Calculated results with some random noise added

crystal; symmetry; case; theory; remark; result
h-BN; P63/mmc; substitutional C on the N sublattice beside substitutional B on the N sublattice; approximate HSE06; B_N–C_N(+3) may not be converged; +3/+1 ionization level above the VBM 0.04 eV
α-quartz SiO2; P3221; single Hf atom replacing Si with Hf substituting for Si as its nearest neighbour; approximate HSE06; -; ε(0/-1) above the valence band maximum 6.79 eV
HfZrO4; Pc; first-neighbour pair formed by the Ti-on-Hf substitution and the Sc_Hf substitutional defect, an ordered alloy; approximate HSE06; -; energy of the -2/-3 transition above the valence band top 5.02 eV
wurtzite GaN; -; complex of lithium in place of one gallium atom and phosphorus substituting for nitrogen; approximate HSE06; "Li_Ga–P_N(+4) can rearrange into a lower defect; Li_Ga–P_N(+4) has rearranged away from the named sites; Li_Ga–P_N(+2) can rearrange into a lower defect; Li_Ga–P_N can rearrange into a lower defect"; thermodynamic charge transition level (+4/+2) from the valence band -0.45 eV
diamond; -; magnesium substituting for carbon next to a carbon atom at an interstitial site; approximate HSE06; Mg_C–C_i(+1) has rearranged away from the named sites; energy of the +1/-1 transition above the valence band top 3.27 eV
4H-SiC; -; single S atom replacing C paired with P occupying one C site at nearest-neighbour distance; approximate HSE06; -; ε(+3/+2) − E_V 2.31 eV
cubic Y2O3; Ia-3; Cl in place of one O atom; approximate HSE06; -; ε(0/-1) − E_V 5.01 eV
crystalline InGaZnO4, with Ga and Zn ordered in rows; -; Li on Zn's site next to Li on Zn's site; approximate HSE06; -; -1/-2 level relative to the VBM 1.42 eV
monoclinic ZrO2; -; niobium on the zirconium site next to a vacant zirconium site; approximate HSE06; the host may rearrange around Nb_Zr–v_Zr(0); (0/-3) level measured from the valence band maximum 1.62 eV
monoclinic HfO2; -; nearest-neighbor pair of yttrium in place of one hafnium atom and a Si_Hf substitution; approximate HSE06; some electrons of Si_Hf–Y_Hf(-2) may be the host's own; -1/-2 level, VBM-referenced 4.97 eV
α-Al2O3; -; Zn_Al substitutional defect and a single Zn atom replacing Al side by side; approximate HSE06; -; ε(+2/+1) above the valence band maximum -0.23 eV
c-Si; -; 1NN complex of the F_i defect with substitutional Pt on the Si site; approximate HSE06; -; +1/0 charge-state transition energy above the VBM 0.51 eV
HfSiO4; I41/amd; N on O's site next to a vacancy of O; approximate HSE06; "the host may rearrange around N_O–v_O(+7); N_O–v_O(+7) may not be converged; the host may rearrange around N_O–v_O(+6); N_O–v_O(+6) may not be converged"; position of the +7/+6 level above the VBM 0.3 eV
wurtzite ZnO; -; Li_Zn-V_O pair; approximate HSE06; -; thermodynamic +1/-1 level above the valence band 1.98 eV
β-Ga2O3; -; Ti on the Ga sublattice directly beside a single O vacancy; approximate HSE06; -; (+1/0) level measured from the valence band maximum 2.93 eV
quartz-type GeO2; -; P on Ge's site next to Y on Ge's site; approximate HSE06; the host may rearrange around P_Ge–Y_Ge(+2); transition level above valence band (+2/+1) 0.45 eV
SiGe, ordered as zinc blende (the real alloy is random); -; 1NN complex of substitutional Sn on the Ge site with an interstitial H atom; approximate HSE06; Sn_Ge–H_i(+1) can rearrange into a lower defect; transition level for +1/-1 relative to the VBM 0.39 eV
bixbyite In2O3; Ia-3; nearest-neighbour pair of a vacancy left by a missing O atom and a single C atom replacing O; approximate HSE06; "C_O–v_O(+6) may not be converged; the host may rearrange around C_O–v_O(+4)"; +6/+4 charge-state transition energy above the VBM 1.33 eV
rutile SnO2; -; Al_Sn substitutional defect adjacent to In occupying one Sn site; approximate HSE06; "Al_Sn–In_Sn(+2) can rearrange into a lower defect; the host may rearrange around Al_Sn–In_Sn(+2); the host may rearrange around Al_Sn–In_Sn(+1)"; thermodynamic +2/+1 level above the valence band -0.19 eV